Task: estimate the ML-r2SCAN+rVV10 result for SbH4Ag(SbH3)F4 (No. 12).
Answer: me* 0.76 m_0

Task: estimate the ML-r2SCAN+rVV10 result for Na2BaAg2Sb2 (R-3m).
Answer: me* 0.30 m_0

Q: What does ML-r2SCAN, without spin-orbit coupling, over all directions give for Mg7Be3O10 (No. 59)?
A: The me* is 0.44 m_0.

Task: estimate the ML-r2SCAN result for LiBa2GaO4 (No. 11).
Answer: me* 0.63 m_0

Q: What does ML-r2SCAN+rVV10 give for C3H7NO (No. 2)?
A: The me* is 2.8 m_0.

Task: estimate the ML-r2SCAN+U result for Ca7V8Sn14O44 (P21).
Answer: me* 8.8 m_0

Task: estimate the ML-r2SCAN+rVV10 result for Fe(Sn3H6O)2(SSnN)2 (No. 2).
Answer: me* 0.80 m_0

Q: What does ML-r2SCAN give for lanthanum hydride oxide (LaHO) (No. 129)?
A: The me* is 0.73 m_0.

Q: What does ML-r2SCAN+U give for LiGaTiO4 (P1)?
A: The me* is 3.7 m_0.

Task: estimate the ML-r2SCAN+U result for Li4IrNpO6 (C2).
Answer: me* 17.1 m_0

Q: What does ML-r2SCAN give for BaSbO2F (No. 63)?
A: The me* is 0.88 m_0.

Task: estimate the ML-r2SCAN+rVV10 result for Hg2CdZnSeS3 (No. 10).
Answer: me* 0.098 m_0

Q: What does ML-r2SCAN+U give for Fe2CrO6 (No. 57)?
A: The me* is 3.8 m_0.

Q: What does ML-r2SCAN+rVV10 give for Tl2LaYTe4 (No. 10)?
A: The me* is 0.71 m_0.

Q: What does ML-r2SCAN, over all directions give for BiScTe3 (No. 160)?
A: The me* is 1.05 m_0.

Task: estimate the ML-r2SCAN+rVV10 result for C4H12CuGa2O4 (No. 14).
Answer: me* 13.5 m_0

Task: estimate the ML-r2SCAN+rVV10 result for NaLi2SbBr6 (No. 146).
Answer: me* 1.66 m_0

Q: What does ML-r2SCAN give for YScGa6N8 (No. 143)?
A: The me* is 0.246 m_0.

Q: What does ML-r2SCAN+U give for chromium(II) orthophosphate (Cr3(PO4)2) (No. 14)?
A: The me* is 14.4 m_0.

Q: What does ML-r2SCAN+U give for Cs2KMn3O6 (No. 11)?
A: The me* is 5.3 m_0.

Q: What does ML-r2SCAN, without spin-orbit coupling, over all directions give for C20H24F6N6O2Si (P-1)?
A: The me* is 7.9 m_0.

Q: What does ML-r2SCAN give for Li2TbWO4(PO4) (No. 73)?
A: The me* is 4.2 m_0.

Q: What does ML-r2SCAN+rVV10 give for Zn2InNS2 (No. 44)?
A: The me* is 0.163 m_0.

Task: estimate the ML-r2SCAN, without spin-orbit coupling, over all directions result for Li15Sc2Nb3Ga6O27 (No. 12).
Answer: me* 2.10 m_0